Neural-network predictions (not first-principles results)

Compound	Symmetry	Method	Universal anisotropy index
CoHfPdZn	I-4m2	ML-r²SCAN	1.1
AsP5Sr8	I-4	ML-r²SCAN	0.5
NiO8Pt2Te	Cmmm	ML-r2SCAN+U	2.7
Ag2Al2Ca7	Imm2	ML-r²SCAN	0.9
Ge3Y	Pm-3m	ML-r²SCAN	0.9
InMnNi4Pd18	P-6m2	ML-r²SCAN	0.5
IrMn4Si2Sr	P4/mmm	ML-r²SCAN	0.6
Ga4NiRhY2	Amm2	ML-r²SCAN	1.1